Crystal & Theory & Remark & Predicted Tauc gap energy E$_T$ [eV] \\
\hline
amorphous Nb52W30Ta18 oxide & ML-r2SCAN with HSE06's shift & a learned potential made the glass; this method failed a lab check & 4.04 \\
amorphous Zn$_{0.42}$B$_{0.32}$Si$_{0.26}$O$_{1.42}$ & ML-r2SCAN with HSE06's shift & a learned potential made the glass; this method failed a lab check & 4.49 \\
amorphous Si60B17Al12Zr11 oxynitride with 30% N & ML-r2SCAN with HSE06's shift & a learned potential made the glass; this method failed a lab check & 4.30 \\
amorphous Si$_{0.47}$Al$_{0.45}$La$_{0.08}$O$_{1.735}$ & ML-r2SCAN with HSE06's shift & a learned potential made the glass; this method failed a lab check & 6.62 \\
amorphous P$_{0.17}$Te$_{0.2}$S$_{0.63}$ & ML-r2SCAN with HSE06's shift & a learned potential made the glass; this method failed a lab check & 1.36 \\
amorphous Zn$_{0.3}$Sb$_{0.51}$Se$_{0.19}$ & ML-r2SCAN with HSE06's shift & a learned potential made the glass; this method failed a lab check & 0.58 \\
amorphous Al$_{0.42}$Si$_{0.42}$Sr$_{0.16}$O$_{1.63}$ & ML-r2SCAN with HSE06's shift & a learned potential made the glass; this method failed a lab check & 6.27 \\
amorphous La$_{0.35}$Ta$_{0.34}$Ge$_{0.31}$O$_{1.995}$ & ML-r2SCAN with HSE06's shift & a learned potential made the glass; this method failed a lab check & 5.12 \\